Machine-learning estimates for known or invented materials:

ML-r2SCAN+rVV10 predicts that amorphous (In2O3)0.389(ZnO)0.278(GeO2)0.181(TiO2)0.153 (remark: a learned potential made the glass) has a mean cation coordination number of 5.23. ML-r2SCAN+rVV10 predicts that amorphous (La2O3)0.37(HfO2)0.548(ZrO2)0.082 (remark: a learned potential made the glass) has a mean cation coordination number of 6.55. ML-r2SCAN+rVV10 predicts that non-crystalline Si0.55B0.38Zn0.07O1.06N0.45 (remark: a learned potential made the glass) has a mean cation coordination number of 3.58. ML-r2SCAN+rVV10 predicts that amorphous Ta51Nb37Hf12 oxide (remark: a learned potential made the glass) has a mean cation coordination number of 5.69. ML-r2SCAN+rVV10 predicts that amorphous (PbO)0.48(SiO2)0.35(TiO2)0.17 (remark: a learned potential made the glass) has a mean cation coordination number of 4.77. ML-r2SCAN+rVV10 gives amorphous (Y2O3)0.45(HfO2)0.45(La2O3)0.101 (remark: a learned potential made the glass) a mean cation coordination number of 6.30. ML-r2SCAN+rVV10 predicts that amorphous (SnO2)0.667(Ga2O3)0.212(ZnO)0.121 (remark: a learned potential made the glass) has a mean cation coordination number of 5.36. ML-r2SCAN+rVV10 predicts that amorphous Hf78Mg14La8 oxide (remark: a learned potential made the glass) has a mean cation coordination number of 6.25. ML-r2SCAN+rVV10 predicts that amorphous Si52B31Cu17 oxide (remark: a learned potential made the glass) has a mean cation coordination number of 3.73. ML-r2SCAN+rVV10 predicts that amorphous (HfO2)0.758(Y2O3)0.242 (remark: a learned potential made the glass) has a mean cation coordination number of 6.45. ML-r2SCAN+rVV10 gives amorphous (In2O3)0.333(WO3)0.611(Ga2O3)0.056 (remark: a learned potential made the glass) a mean cation coordination number of 5.35. ML-r2SCAN+rVV10 predicts that amorphous (SnO2)0.35(GeO2)0.31(ZnO)0.19(WO3)0.15 (remark: a learned potential made the glass) has a mean cation coordination number of 5.00. ML-r2SCAN+rVV10 gives amorphous P51B25Hf20Ti4 oxide (remark: a learned potential made the glass) a mean cation coordination number of 4.31. ML-r2SCAN+rVV10 gives amorphous (Sc2O3)0.351(BaO)0.649 (remark: a learned potential made the glass) a mean cation coordination number of 5.87. ML-r2SCAN+rVV10 predicts that amorphous Si0.78B0.22O1.398N0.328 (remark: a learned potential made the glass) has a mean cation coordination number of 3.74. ML-r2SCAN+rVV10 gives amorphous (In2O3)0.439(WO3)0.561 (remark: a learned potential made the glass) a mean cation coordination number of 5.50.